Approximate values from a learned model for real and hypothetical materials (not first-principles results)

ML-r2SCAN meta-GGA run on Hf2SbGa (Amm2) finished: elastic stiffness C66 = 97.4 GPa
ML-r2SCAN meta-GGA run on La7Pb2Te2 (Imm2) finished: elastic stiffness C66 = 30.6 GPa
ML-r2SCAN meta-GGA run on Ir2Co3Zn3 (Pmmm) finished: elastic stiffness C66 = 108.0 GPa
ML-r2SCAN meta-GGA run on AlCr2Co5Ir12 (I4/mcm) finished: elastic stiffness C66 = 182.0 GPa
ML-r2SCAN meta-GGA run on La2Ni2Sn2Se (C2/m) finished: elastic stiffness C66 = 29.8 GPa
ML-r2SCAN meta-GGA run on BaCa2ZnF8 (P-1) finished: elastic stiffness C66 = 26.9 GPa
ML-r2SCAN+rVV10 run on Tl2PtCl4 (P4/mmm) finished: elastic stiffness C66 = 8.8 GPa
ML-r2SCAN meta-GGA run on Mn2NiAl8 (P4/mmm) finished: elastic stiffness C66 = 69.7 GPa
ML-r2SCAN+U run on olivine NiPO4 finished: elastic stiffness C66 = 56.0 GPa
ML-r2SCAN meta-GGA run on Al4InGa4CuAg4Bi6 (P1) finished: elastic stiffness C66 = 20.0 GPa
ML-r2SCAN meta-GGA run on Y16Co7Pd (I-4m2) finished: elastic stiffness C66 = 20.5 GPa
ML-r2SCAN meta-GGA run on Sc2CoPtGa10 (P4/mmm) finished: elastic stiffness C66 = 40.3 GPa